Rough figures, taken from calculations and perturbed at random

According to approximate HSE06, an As_B substitution paired with substitutional beryllium on the boron sublattice in zinc-blende BAs has a +1/0 transition level relative to the CBM (downward) of 0.73 eV.

According to approximate HSE06, a complex of In on the Ga sublattice and one S atom in place of a host N atom at nearest-neighbour separation in wurtzite GaN [P63mc] has a reaction energy gain for In_Ga(0) + S_N(+1) → In_Ga–S_N(+1) of -0.04 eV.

According to approximate HSE06, a vacant Mg site paired with the Mg vacancy in rock-salt MgO (remark: v_Mg–v_Mg(0) can rearrange into a lower defect; the host may rearrange around v_Mg–v_Mg(0)) has a binding energy of the neutral pair of 1.21 eV.

According to approximate HSE06, Sr migration by the vacancy mechanism in HfO2 [Pca21] (polar orthorhombic, on Hf's site, paired with a vacancy of Hf, charge -6) has a rate-limiting migration barrier (along [0 0 1]) of 2.75 eV.

At the approximate HSE06 level, the O vacancy paired with a vacancy on the Y sublattice at nearest-neighbour distance in cubic Y2O3 shows a -2/-3 thermodynamic level (from VBM) of 5.61 eV.

According to approximate HSE06, N at a site normally held by O directly beside Ta on the Sn sublattice in rutile SnO2 [P42/mnm] has a binding energy (positive if they attract) (between neutral defects) of 1.22 eV.

At the approximate HSE06 level, Mn replacing an Al atom in wurtzite AlN shows a transition level above valence band (+1/0) of 1.27 eV.

At the approximate HSE06 level, the interstitial H atom in charge state -1 in diamond shows a migration barrier (in all three dimensions) of 2.19 eV.